{"compound": "Ba2YPdO6", "space_group": "P21/c", "method": "ML-r²SCAN", "E_f [eV per atom]": -2.40}
{"compound": "Ni3CuGa4", "space_group": "Im-3m", "method": "ML-r²SCAN+D3", "E_f [eV per atom]": -0.26}
{"compound": "Y2HoLu3P6O24", "space_group": "P-1, No. 2", "method": "ML-r²SCANh", "E_f [eV per atom]": -3.25}
{"compound": "SrLa3VO8", "space_group": "Cmcm", "method": "ML-r²SCAN", "E_f [eV per atom]": -3.42}